interface of β-Al0.25In0.5Ga1.25O3 with β-(Al0.375Ga0.625)2O3, pseudomorphic on β-Al0.5Ga1.5O3(001) / an ML model of a dielectric-dependent hybrid+SOC (remark: this method failed a lab check) / hole barrier from the first layer into the second: 0.31 eV
β-In0.25Ga1.75O3/β-AlIn0.5Ga0.5O3 on β-In0.5Ga1.5O3(001) / an ML model of a dielectric-dependent hybrid+SOC (remark: this method failed a lab check) / hole barrier from the first layer into the second: 0.09 eV
interface of β-Al0.75In0.25GaO3 with β-AlGaO3, pseudomorphic on β-Al1.5Ga0.5O3(001) / an ML model of a dielectric-dependent hybrid+SOC (remark: this method failed a lab check) / hole barrier from the first layer into the second: 0.17 eV
interface of NaTaO3 with BaZr0.25Ti0.75O3, pseudomorphic on CaHf0.25Ti0.75O3(001) / an ML model of a dielectric-dependent hybrid+SOC (remark: this method failed a lab check) / hole barrier from the first layer into the second: -0.44 eV
interface of BaSnO3 with BaZr0.75Sn0.25O3, pseudomorphic on NdScO3(001) / an ML model of a dielectric-dependent hybrid+SOC (remark: this method failed a lab check) / hole barrier from the first layer into the second: -0.14 eV
β-Al0.75Ga1.25O3/β-Sc0.25Y1.75O3 on β-AlIn0.25Ga0.75O3(010) / an ML model of a dielectric-dependent hybrid+SOC (remark: this method failed a lab check) / hole barrier from the first layer into the second: 0.00 eV
interface of AgTaO3 with SrSnO3, pseudomorphic on KNbO3(001) / an ML model of a dielectric-dependent hybrid+SOC (remark: this method failed a lab check) / hole barrier from the first layer into the second: 1.19 eV
interface of La0.5Y0.5ScO3 with PbZr0.25Sn0.75O3, pseudomorphic on KTa0.75Sb0.25O3(001) / an ML model of a dielectric-dependent hybrid+SOC (remark: this method failed a lab check) / hole barrier from the first layer into the second: -0.56 eV
interface of β-Al1.5In0.25Ga0.25O3 with β-AlIn0.25Ga0.75O3, pseudomorphic on β-Al0.25Ga1.75O3(010) / an ML model of a dielectric-dependent hybrid+SOC (remark: this method failed a lab check) / hole barrier from the first layer into the second: -0.11 eV
interface of Sr0.5Pb0.5SnO3 with PbTiO3, pseudomorphic on Ba0.5Ca0.5HfO3(001) / an ML model of a dielectric-dependent hybrid+SOC (remark: this method failed a lab check) / hole barrier from the first layer into the second: -0.67 eV
interface of PbTiO3 with PbHf0.25Ti0.75O3, pseudomorphic on Sr0.5Pb0.5Zr0.5Sn0.5O3(001) / an ML model of a dielectric-dependent hybrid+SOC (remark: this method failed a lab check) / hole barrier from the first layer into the second: 0.11 eV
interface of β-Al0.5In0.25Ga1.25O3 with β-AlGaO3, pseudomorphic on β-AlIn0.25Ga0.75O3(001) / an ML model of a dielectric-dependent hybrid+SOC (remark: this method failed a lab check) / hole barrier from the first layer into the second: 0.18 eV
interface of PbHfO3 with SrZrO3, pseudomorphic on KNb0.5Sb0.5O3(001) / an ML model of a dielectric-dependent hybrid+SOC (remark: this method failed a lab check) / hole barrier from the first layer into the second: 1.19 eV
interface of Sr0.5Pb0.5HfO3 with KNbO3, pseudomorphic on La0.5Y0.5ScO3(001) / an ML model of a dielectric-dependent hybrid+SOC (remark: this method failed a lab check) / hole barrier from the first layer into the second: 0.77 eV
interface of SrSn0.75Ti0.25O3 with LaAl0.5Y0.5O3, pseudomorphic on BaZrO3(001) / an ML model of a dielectric-dependent hybrid+SOC (remark: this method failed a lab check) / hole barrier from the first layer into the second: -0.23 eV
interface of PbSn0.5Ti0.5O3 with SrTiO3, pseudomorphic on PbHfO3(001) / an ML model of a dielectric-dependent hybrid+SOC (remark: this method failed a lab check) / hole barrier from the first layer into the second: 0.34 eV
interface of BaTiO3 with La0.5Y0.5InO3, pseudomorphic on PrScO3(001) / an ML model of a dielectric-dependent hybrid+SOC (remark: this method failed a lab check) / hole barrier from the first layer into the second: 0.24 eV
interface of BiScO3 with PbZrO3, pseudomorphic on SrZr0.25Sn0.75O3(001) / an ML model of a dielectric-dependent hybrid+SOC (remark: this method failed a lab check) / hole barrier from the first layer into the second: -0.14 eV
interface of Y0.5Bi0.5LuO3 with SrZrO3, pseudomorphic on KTaO3(001) / an ML model of a dielectric-dependent hybrid+SOC (remark: this method failed a lab check) / hole barrier from the first layer into the second: 1.60 eV
interface of Ba0.5Pb0.5Hf0.5Ti0.5O3 with CaHfO3, pseudomorphic on Ba0.5Pb0.5Hf0.5Ti0.5O3(001) / an ML model of a dielectric-dependent hybrid+SOC (remark: this method failed a lab check) / hole barrier from the first layer into the second: 0.90 eV
interface of Ba0.5Pb0.5Zr0.5Ge0.5O3 with LaScO3, pseudomorphic on KTaO3(001) / an ML model of a dielectric-dependent hybrid+SOC (remark: this method failed a lab check) / hole barrier from the first layer into the second: 0.43 eV
SrZr0.25Sn0.75O3/LaGa0.25Sc0.75O3 on SrTiO3(001) / an ML model of a dielectric-dependent hybrid+SOC (remark: this method failed a lab check) / hole barrier from the first layer into the second: -0.72 eV
interface of KTaO3 with PbSnO3, pseudomorphic on LaScO3(001) / an ML model of a dielectric-dependent hybrid+SOC (remark: this method failed a lab check) / hole barrier from the first layer into the second: -0.48 eV
KNbO3/BaSnO3 on KTaO3(001) / an ML model of a dielectric-dependent hybrid+SOC (remark: this method failed a lab check) / hole barrier from the first layer into the second: 0.54 eV
interface of SrTi0.25Ge0.75O3 with LaScO3, pseudomorphic on Ba0.5Ca0.5TiO3(001) / an ML model of a dielectric-dependent hybrid+SOC (remark: this method failed a lab check) / hole barrier from the first layer into the second: -0.01 eV
interface of β-Al0.5In0.25Ga1.25O3 with β-Al1.25In0.25Ga0.5O3, pseudomorphic on β-Al0.5Ga1.5O3(010) / an ML model of a dielectric-dependent hybrid+SOC (remark: this method failed a lab check) / hole barrier from the first layer into the second: 0.26 eV
interface of β-AlIn0.25Ga0.75O3 with β-Ga2O3, pseudomorphic on β-Al0.75In0.25GaO3(010) / an ML model of a dielectric-dependent hybrid+SOC (remark: this method failed a lab check) / hole barrier from the first layer into the second: -0.08 eV
interface of SrTiO3 with CaHfO3, pseudomorphic on BiScO3(001) / an ML model of a dielectric-dependent hybrid+SOC (remark: this method failed a lab check) / hole barrier from the first layer into the second: 0.83 eV
KTa0.5Nb0.5O3/LaAl0.25Sc0.75O3 on CaZr0.5Hf0.5O3(001) / an ML model of a dielectric-dependent hybrid+SOC (remark: this method failed a lab check) / hole barrier from the first layer into the second: 0.06 eV
interface of Ba0.5Sr0.5TiO3 with La0.5Y0.5Al0.5Lu0.5O3, pseudomorphic on BiScO3(001) / an ML model of a dielectric-dependent hybrid+SOC (remark: this method failed a lab check) / hole barrier from the first layer into the second: 0.19 eV
interface of PbTiO3 with AgNbO3, pseudomorphic on KTa0.25Nb0.75O3(001) / an ML model of a dielectric-dependent hybrid+SOC (remark: this method failed a lab check) / hole barrier from the first layer into the second: 0.28 eV
interface of LaAl0.75Lu0.25O3 with SrHfO3, pseudomorphic on KTa0.5Nb0.5O3(001) / an ML model of a dielectric-dependent hybrid+SOC (remark: this method failed a lab check) / hole barrier from the first layer into the second: 0.70 eV